Estimated by a model fitted to DFT

{"compound": "alpha-Al2O3", "system": "nearest-neighbor pair of the O vacancy and Li substituting for Al", "method": "estimated HSE06", "reaction energy gain for Li_Al(-2) + v_O(+2) → Li_Al–v_O(0) [eV]": 2.62}
{"compound": "cubic BN", "system": "interstitial Fe atom and a vacancy on the N sublattice on neighbouring sites", "method": "ML-estimated HSE06", "binding energy for E_F pinned at the valence band's top [eV]": -1.01}